Machine-learning estimates, not calculations

* P-3m1 Ag2F(10-10) on C2/m TaSb2(10-1): ML-r²SCAN+rVV10 work of separation per unit area 1.01 J m-2
* hexagonal Zr(10-10) on top of cubic ZrO2(111): ML-r²SCAN+rVV10 (remark: this method failed a lab check: work of separation) work of separation per unit area 1.86 J m-2
* zinc-blende AlSb(100) on top of tetragonal Sr2TiO4(001): ML-r²SCAN+rVV10 work of separation per unit area 1.1 J m-2
* Immm V3B4(110) on I41/amd Sn(100): ML-r²SCAN+rVV10 work of separation per unit area 2.43 J m-2